# ML estimates for known or invented materials

Task: estimate the ML-r²SCAN+rVV10 with HSE06 band edges result for a rhombohedral CdCN2(01-12)/sulvanite-type Cu3TaTe4(110) stack.
Answer: valence offset (film less substrate) -1.0 eV

Q: What does ML-r²SCAN+rVV10 with HSE06 band edges give for a tetragonal AgIn5Se8(001)/orthorhombic Sr2Nb2O7(010) stack?
A: The valence offset (film less substrate) is 1.6 eV.

Q: What does ML-r²SCAN+rVV10 with HSE06 band edges give for a perovskite YScO3(110)/monoclinic HfSe3(001) stack?
A: The valence offset (film less substrate) is -0.5 eV.

Task: estimate the ML-r²SCAN+rVV10 with HSE06 band edges result for a zinc-blende AlSb(110)/tetragonal Pb2ZrTiO6(110) [perovskite (100)] stack.
Answer: valence offset (film less substrate) 2.7 eV

Q: What does ML-r²SCAN+rVV10 with HSE06 band edges give for a tetragonal Ba3In2O6(001)/hexagonal CdS(10-10) stack?
A: The valence offset (film less substrate) is -0.3 eV.

Task: estimate the ML-r²SCAN+rVV10 with HSE06 band edges result for Pnma SrZrO3(001) on F-43m CdS(110).
Answer: valence offset (film less substrate) -1.4 eV

Task: estimate the ML-r²SCAN+rVV10 with HSE06 band edges result for a hexagonal CdS(10-10)/cubic Cu3NbSe4(110) stack.
Answer: valence offset (film less substrate) -0.9 eV

Task: estimate the ML-r²SCAN+rVV10 with HSE06 band edges result for a monoclinic Lu2WO6(100)/scheelite CaWO4(001) stack.
Answer: valence offset (film less substrate) 0.4 eV

Task: estimate the ML-r²SCAN+rVV10 with HSE06 band edges result for a cubic InAs(110)/rhombohedral RbHoO2(10-11) stack, coincidence cell 3 (remark: 4f levels left out).
Answer: valence offset (film less substrate) 2.0 eV

Task: estimate the ML-r²SCAN+rVV10 with HSE06 band edges result for P41212 MgAs4(101) on R-3c GaF3(01-12).
Answer: valence offset (film less substrate) 6.0 eV

Task: estimate the ML-r²SCAN+rVV10 with HSE06 band edges result for a trigonal SrMg2Bi2(10-11)/tetragonal TeO2(101) stack.
Answer: valence offset (film less substrate) 3.5 eV

Q: What does ML-r²SCAN+rVV10 with HSE06 band edges give for a hexagonal BaAgSb(0001)/cubic AlP(110) stack?
A: The valence offset (film less substrate) is 2.3 eV.

Q: What does ML-r²SCAN+rVV10 with HSE06 band edges give for a cubic MgS(100)/tetragonal AlGaAs2(100) [zincblende (110)] stack?
A: The valence offset (film less substrate) is -2.0 eV.

Task: estimate the ML-r²SCAN+rVV10 with HSE06 band edges result for a cubic ZnSe(110)/zircon-type HfSiO4(110) stack.
Answer: valence offset (film less substrate) 3.6 eV

Q: What does ML-r²SCAN+rVV10 with HSE06 band edges give for a perovskite KMgH3(110)/cubic C(100) stack?
A: The valence offset (film less substrate) is -1.4 eV.

Task: estimate the ML-r²SCAN+rVV10 with HSE06 band edges result for an orthorhombic Ca2Sn(001)/cubic CaSe(100) stack, coincidence cell 2.
Answer: valence offset (film less substrate) 2.6 eV

Task: estimate the ML-r²SCAN+rVV10 with HSE06 band edges result for an orthorhombic Sb2S3(100)/rock-salt KF(100) stack.
Answer: valence offset (film less substrate) 2.7 eV

Task: estimate the ML-r²SCAN+rVV10 with HSE06 band edges result for P63/mmc MoS2(0001) on P4/nmm ThOSe(001).
Answer: valence offset (film less substrate) 0.5 eV

Q: What does ML-r²SCAN+rVV10 with HSE06 band edges give for R-3m GaGeTe(0001) on Pnma BiCuS2(100)?
A: The valence offset (film less substrate) is 0.3 eV.

Q: What does ML-r²SCAN+rVV10 with HSE06 band edges give for a cubic BaZrO3(100)/rhombohedral CuAlO2(11-20) stack, coincidence cell 2?
A: The valence offset (film less substrate) is -1.9 eV.

Task: estimate the ML-r²SCAN+rVV10 with HSE06 band edges result for I4/mmm Bi2O2Te(112) on P-3m1 Ge2Sb2Te5(0001).
Answer: valence offset (film less substrate) 0.1 eV

Task: estimate the ML-r²SCAN+rVV10 with HSE06 band edges result for a trigonal CaZn2As2(0001)/thortveitite-type In2Si2O7(010) stack.
Answer: valence offset (film less substrate) 3.5 eV

Task: estimate the ML-r²SCAN+rVV10 with HSE06 band edges result for P21/m TiS3(001) on I-42m Cu2CdSiTe4(001), fit 2.
Answer: valence offset (film less substrate) -0.7 eV

Q: What does ML-r²SCAN+rVV10 with HSE06 band edges give for Fm-3m Xe(100) on P21/c TaON(11-1)?
A: The valence offset (film less substrate) is -1.1 eV.